Estimated by a model fitted to DFT

Task: estimate the ML-r2SCAN+rVV10 result for Immm Ti3B4(001) on I-42d AgGaSe2(101) (remark: this method failed a lab check: work of separation).
Answer: work of separation 2.17 J/m²

Task: estimate the ML-r2SCAN+rVV10 result for Nb₃S₄(10-10) (P6₃/m) on top of ScAlN₂(010) (Pmc2₁) [wurtzite (10-10)] (remark: this method failed a lab check: work of separation).
Answer: work of separation 2.31 J/m²

Q: What does ML-r2SCAN+rVV10 give for R-3c IrF3(01-12) on I-42m Ag2BaGeS4(110)?
A: The work of separation is 1.56 J/m².

Q: What does ML-r2SCAN+rVV10 give for calcium pyroniobate (110) (Fd-3m) on top of titanium dioxide (101) (I4₁/amd)?
A: The work of separation is 1.02 J/m².

Q: What does ML-r2SCAN+rVV10 give for Pm-3m ThRh3(111) on P-6m2 GaSe(0001) (remark: this method failed a lab check: work of separation)?
A: The work of separation is 1.12 J/m².

Task: estimate the ML-r2SCAN+rVV10 result for sodium pentasulfide (001) (Pnma) on top of sodium lutetium sulfide (10-14) (R-3m).
Answer: work of separation 0.38 J/m²

Task: estimate the ML-r2SCAN+rVV10 result for Im-3m Li(110) on Fddd TiSi2(010).
Answer: work of separation 1.75 J/m²

Task: estimate the ML-r2SCAN+rVV10 result for tungsten(100) (Im-3m) on top of cadmium silicon arsenide (110) (I-42d) (remark: this method failed a lab check: work of separation).
Answer: work of separation 3.35 J/m²